Estimates for ideal, clean interfaces

Q: What does ML-predicted r2SCAN+rVV10 give for the Ru(10-11) (P6_3/mmc)/Be(0001) (P6_3/mmc) interface?
A: The work of separation is 4.73 J/m².

Q: What does ML-predicted r2SCAN+rVV10 give for Im-3m K(111) on Fm-3m LuS(100)?
A: The work of separation is 0.33 J/m².

Task: estimate the ML-predicted r2SCAN+rVV10 result for P63/m Nb3S4(10-10) on P21/m V2O5(001) (remark: this method failed a lab check: work of separation).
Answer: work of separation 1.65 J/m²

Q: What does ML-predicted r2SCAN+rVV10 give for the Ni3P(110) (I-4)/PbS(110) (Fm-3m) interface (remark: this method failed a lab check: work of separation)?
A: The work of separation is 1.3 J/m².

Q: What does ML-predicted r2SCAN+rVV10 give for the TiAlN2(001) (P4/mmm) [rock salt (100)]/ScGe(001) (Cmcm) interface?
A: The work of separation is 1.62 J/m².

Q: What does ML-predicted r2SCAN+rVV10 give for the Lu2O3(110) (Ia-3)/P2O5(100) (Pnma) interface?
A: The work of separation is 0.62 J/m².

Q: What does ML-predicted r2SCAN+rVV10 give for Fm-3m NiSi2(110) on Fm-3m BaF2(111) (remark: this method failed a lab check: work of separation)?
A: The work of separation is 0.39 J/m².

Task: estimate the ML-predicted r2SCAN+rVV10 result for the Ag(100) (Fm-3m)/Cu3TaSe4(100) (P-43m) interface (remark: this method failed a lab check: work of separation).
Answer: work of separation 1.01 J/m²

Q: What does ML-predicted r2SCAN+rVV10 give for the LuRh2(110) (Fd-3m)/Rh(100) (Fm-3m) interface?
A: The work of separation is 4.18 J/m².

Q: What does ML-predicted r2SCAN+rVV10 give for the HfSi2(010) (Cmcm)/Ti3AlC(100) (Pm-3m) interface?
A: The work of separation is 3.67 J/m².

Q: What does ML-predicted r2SCAN+rVV10 give for the Mo3Ga(111) (Pm-3n)/CuAu(110) (P4/mmm) interface?
A: The work of separation is 3.6 J/m².

Q: What does ML-predicted r2SCAN+rVV10 give for the NiSi(001) (Pnma)/CaIn2P2(0001) (P6_3/mmc) interface (remark: this method failed a lab check: work of separation)?
A: The work of separation is 1.96 J/m².

Task: estimate the ML-predicted r2SCAN+rVV10 result for Pm-3m YZn(100) on Fm-3m Ir(100).
Answer: work of separation 5 J/m²

Task: estimate the ML-predicted r2SCAN+rVV10 result for the Bi2Te3(0001) (R-3m)/CuI(111)B (F-43m) interface.
Answer: work of separation 0.26 J/m²

Task: estimate the ML-predicted r2SCAN+rVV10 result for the AuZn(110) (Pm-3m)/TiB2(10-12) (P6/mmm) interface.
Answer: work of separation 2.86 J/m²

Task: estimate the ML-predicted r2SCAN+rVV10 result for the Tb(10-10) (P6_3/mmc)/AlTi4N3(0001) (P6_3/mmc) interface.
Answer: work of separation 2.93 J/m²